Estimates, from a fitted model

# ML-estimated compression modulus [GPa]; ML-estimated energy of formation [eV per atom]; ML-estimated thermal conductivity [W/m·K]
CrRu 233 0.03 25.9
BrC₃CoH₅O₅ 19.3 -0.80 1.74
CrCdO₂ 133 -1.73 6.2
BaZn₂ (Pc) 29.8 -0.22 10.3
Ir₂KO₆ 124 -0.98 6.1
P₂Li₃ 37.3 -0.73 4.25
Ag2Ce(NbO4)2 112 -2.42 1.07
Sr₃B₄O₉ 71 -3.08 2.82